{"compound": "amorphous Si0.94Sc0.06O1.36N0.406", "method": "ML-HSE06", "remark": "a learned potential made the glass", "estimated electronic band gap taking tail states into account [eV]": 4.56}
{"compound": "amorphous As24Ga14Ge3Se51S8", "method": "ML-HSE06", "remark": "a learned potential made the glass", "estimated E_g excluding tail states [eV]": 2.15}
{"compound": "amorphous 90.7SiO2-9.3Y2O3 (mol%)", "method": "ML-r2SCAN", "remark": "a learned potential made the glass", "estimated electronic band gap taking tail states into account [eV]": 4.86}
{"compound": "amorphous As26Te68Se6", "method": "ML-r²SCAN+D3", "remark": "a learned potential made the glass", "estimated E_g excluding tail states [eV]": 0.96}